Calculated results with some random noise added

approximate HSE06 gives the N–vacancy complex (N_O–V_O) in alpha-Al2O3 a (3+/2+) defect level above the top of the valence band of 0.93 eV.

approximate HSE06 gives the La–N complex (La_Hf–N_O) in ferroelectric orthorhombic HfO2 a (+/0) defect level above the top of the valence band of 1.59 eV.

approximate HSE06 predicts that the Al–H complex (Al_Si–H_i) in 4H-SiC has a pair binding energy for Al_Si^{-} + H_i^{-} → (Al_Si-H_i)^{2-} (> 0 is attractive) of -0.57 eV.

approximate HSE06 predicts that the Ca–F complex (Ca_Ga–F_i) in wurtzite GaN (P63mc) (remark: Ca_Ga–F_i can rearrange into a lower defect; F_i can rearrange into a lower defect) has a pair binding energy for Fermi energy at mid-gap (> 0 is attractive) of 0.21 eV.

approximate HSE06 gives F on O's site next to Si on Hf's site in HfZrO4 (Pc) (an ordered alloy) a pair binding energy for F_O^{+} + Si_Hf^{0} → (F_O-Si_Hf)^{+} (> 0 is attractive) of 1.08 eV.

approximate HSE06 predicts that Al on Ga's site next to N on O's site in InGaZnO4 (P2/m) (an ordered alloy) has a pair binding energy for neutral pair from neutral constituents (> 0 is attractive) of 0.09 eV.

approximate HSE06 predicts that the C–C complex (C_i–C_i) in Si-I (remark: at or just beyond a band edge in HSE06) has a (+/0) defect level above the top of the valence band of -0.18 eV.